Approximate values: calculated results with some random noise added.

Modelling monoclinic AlGa₃N₄(010) [wurtzite (11-20)] on ε-GaSe(0001) with approximate r²SCAN+rVV10 with HSE06 band edges, one finds that the conduction offset (film less substrate) is 1.49 eV.
Our approximate r²SCAN+rVV10 with HSE06 band edges estimate of the hole barrier from the lower sheet into the upper for WTeSe on BiOBr (remark: this method failed a lab check: barrier for holes) is -2.63 eV.
Note on a Σ5(210) grain boundary in molybdenum with sulfur replacing the host atom at the small-volume site: segregation energy per defect with approximate r²SCAN is about -2.76 eV.
The migration barrier (along [0 0 1]) for interstitial Sn (Snᵢ) diffusion in ZrSiO₄ (I4₁/amd, zircon-type, q=0), according to approximate r²SCAN, is about 0.5 eV.
If you need the migration barrier (along [0 1 0]) for Mg migration by the vacancy mechanism in Al2O3 (C2/m, θ-phase, on Al's site, paired with a vacancy of Al, charge -4), approximate HSE06 gives about 2.79 eV.
The approximate HSE06 functional places the binding energy (positive if they attract) (Fermi level at the conduction band's bottom) for the complex formed by a H interstitial and a substitutional In impurity at the Zn site (Hᵢ–In_Zn) in zinc oxide (ZnO) at about -0.5 eV.
Q: What is the approximate r²SCAN migration barrier (in all three dimensions) for Be migration by the vacancy mechanism in GaP (F-43m, zinc-blende, on Ga's site, paired with a vacancy of Ga, charge -4) (remark: The guest and the vacancy have formal charges of one sign, so they may repel, and be kept together only by the definition)? A: 1.84 eV.
Method: approximate HSE06; property: segregation energy (from the interior of GaAs); structure: a substitutional Cd impurity (Ga or In site) at the In₀.₅Ga₀.₅P/GaAs(001) interface (1.56×10¹⁴ cm⁻²); value: about -0.1 eV.
The approximate HSE06 value of the migration barrier (in all three dimensions) for Br migration by the interstitial mechanism in TiO2 (P42/mnm, rutile, charge +1) is about 0.55 eV.
